Machine-learning estimates (not first-principles results):

W3CuO6 (P3m1), Vac(Cu) (q = 0), Cu-rich limit
functional: ML-r²SCAN
formation energy E_f: 0.0 eV

Si0.65625Ge0.34375/Al0.3125Ga0.6875As0.625P0.375 heterostructure on Ge(110)
functional: ML-HSE06 + spin-orbit coupling
remark: this method failed a lab check
barrier height for electrons going from the first layer to the second layer: 0.5 eV